Q: What does ML-r2SCAN+rVV10 with HSE06 band edges give for Pnma NdScO3(001) on Fm-3m CaO(100) (remark: 4f levels left out)?
A: The E_v(NdScO3) - E_v(CaO) is -0.36 eV.

Task: estimate the ML-r2SCAN+rVV10 with HSE06 band edges result for Cmce BaB2Se6(001) on Fm-3m SnTe(100).
Answer: E_v(BaB2Se6) - E_v(SnTe) -1.87 eV

Task: estimate the ML-r2SCAN+rVV10 with HSE06 band edges result for NaF(100) on a ZnSe2(100) substrate.
Answer: E_v(NaF) - E_v(ZnSe2) -3.27 eV

Q: What does ML-r2SCAN+rVV10 with HSE06 band edges give for CsS(101) on an InGa3N4(010) [wurtzite (11-20)] substrate, fit 2?
A: The E_v(CsS) - E_v(InGa3N4) is 0.05 eV.